Machine-learning estimates, not calculations

Calculations on Cr migration by the interstitial mechanism in HfO2 [Pca21] (polar orthorhombic, charge +6) with surrogate r2SCAN yield a migration barrier of 2.4 eV.